# Output of a DFT surrogate for known or invented materials

triclinic Al1 N7 O2 Si5 Sr1 [P1] by ML-r2SCAN shifted to the HSE06 gap -> absorption coefficient at 589 nm from direct transitions 0.0 per μm
orthorhombic Cu1 Ge1 Sc1 Se3 [Cmcm] by ML-r2SCAN shifted to the HSE06 gap -> absorption coefficient at 589 nm from direct transitions 9.0 per μm